Output of a DFT surrogate (not first-principles results)

formula	space group	case	theory	remark	result
Hf₆PtAlSb	P-6, No. 174	-	ML-r2SCAN	-	bulk over shear modulus 2.0
Fm-3m RbH(100) on I41/a HfGeO4(001)	-	-	ML-r²SCAN+rVV10	-	shortest distance across 2.2 Å
Y₄Al₃Zn₈Ga₃Pt₂	P4/mmm, No. 123	-	ML-r2SCAN	-	permittivity at 633 nm (ε1) -2
GeBr₂N₂	Cc, No. 9	-	ML-r²SCAN and r²SCAN+rVV10	-	electronic polarisability 16 Å³ per formula unit
CaDyO₃	R3, No. 146	absolute temperature 300 K	ML-r2SCAN	-	four phonon percent of heat carrying phonons scattering 3.8
hexagonal PdTe(10-10) deposited on monoclinic NbAs₂(001)	-	-	ML-r²SCAN+rVV10	-	contact potential 1.1 eV
ZnP2	P43212	C on P's site	ML-HSE06	further charges may be stable	transition level below conduction band (0/-1) 1.6 eV
Nb₂In₄Sn₃O₁₄	Pnnm, No. 58	-	ML-r²SCAN+rVV10	-	vibrational free energy (100 K) 58 meV/atom
SnTaTiS3	Iba2	-	ML-r2SCAN	-	mean sound speed 2.8 km/s
Sr₃Cr₂O₈	R-3m, No. 166	-	ML-r2SCAN	-	elastic constant (C11) 149 GPa
AlIn₇Ga₈Sb₁₆	I-42d, No. 122	-	ML-r²SCAN and r²SCAN+rVV10	-	reflectance below the gap 0.35
Tl3TiCl7	Cm	-	ML-r²SCAN+rVV10	-	density 5.0 g/cm³
LaCo2B2	I-4m2	-	ML-r2SCAN	-	permittivity at 633 nm (ε2) 19
NaInSCl₂	Cmcm, No. 63	-	ML-r²SCAN shifted to the HSE06 gap	-	onset of direct absorption at 1 per μm 3.6 eV
La₃Cu₄Pd₈Pt₃	P6/mmm, No. 191	neutral copper monovacancy (V_Cu)	ML-r2SCAN	-	change of the net moment by a vacancy 0.00 μB
AgMg(110)–ZrO₂(−111) (baddeleyite type) interface	-	-	ML-r²SCAN+rVV10	this method failed a lab check	contact angle 86 degrees